Within ML-DFT-r2SCAN, Ca2Y5Hf4N10 [P2/m, monoclinic] is found to have a Young's modulus of 337 GPa.